Output of a DFT surrogate for materials that may not exist

We ran ML-r2SCAN+rVV10 on the hexagonal Ta2GaC(0001)/cubic FeNi3(110) interface, fit 3 (remark: this method failed a lab check) and found that its work of separation W_sep is 4.92 J m-2.
We ran ML-r2SCAN with hybrid band edges on the GaN–Mg0.8Ti0.2O1.03N0.11 interface (remark: a learned potential made the glass; this method failed a lab check) and found that its band offset CBM(Mg0.8Ti0.2O1.03N0.11) − CBM(GaN) is 1.12 eV.